{"formula": "ScHf3Ir12", "sg": "Im-3m, #229", "xc": "ML-r2SCAN meta-GGA", "predicted band gap [eV]": 0.00}
{"formula": "cubic HfB12(100) on top of rhombohedral ZrCl2(0001)", "xc": "ML-r²SCAN+rVV10", "remark": "this method failed a lab check", "work of separation per unit area [J/m^2]": 0.35}
{"formula": "bismuth oxyselenide", "sg": "C2/c, #15", "case": "point defect Cu_i", "xc": "ML-HSE06 hybrid DFT", "remark": "further charges may be stable", "(+1/0) defect level above the top of the valence band [eV]": 1.57}
{"formula": "Ca2BeSbP", "sg": "P-62c, #190", "case": "(10-10) facet, from the bulk band edges", "xc": "ML-HSE06 hybrid DFT", "IP [eV]": 3.27}
{"formula": "platinum", "sg": "Fm-3m, #225", "case": "Se at infinite dilution", "xc": "ML-r2SCAN meta-GGA", "dissolution energy from the elemental solute [eV]": 1.38}
{"formula": "amorphous B61Hf27Si12 oxynitride with 10% N", "xc": "ML-r2SCAN meta-GGA", "remark": "a learned potential made the glass", "static dielectric constant": 7.36}
{"formula": "huntite (CaMg3(CO3)4)", "case": "(10-14) facet, from the bulk band edges", "xc": "ML-r²SCAN+rVV10", "IP [eV]": 6.90}
{"formula": "SrB4O7", "sg": "Cmcm", "case": "(110) surface", "xc": "ML-r²SCAN+rVV10", "IP [eV]": 6.43}